Formula	Functional	Remark	Result
TiTe2(0001) (P-3m1) deposited on CuCrO2(1-102) (R-3m)	ML-r²SCAN+rVV10 with HSE06 band edges	this method failed a lab check	Schottky barrier Φn 2.17 eV
CdSe/In0.4375Al0.5625As on InP(001)	ML-HSE06 with spin–orbit coupling	this method failed a lab check	conduction band offset (In0.4375Al0.5625As relative to CdSe) 0.73 eV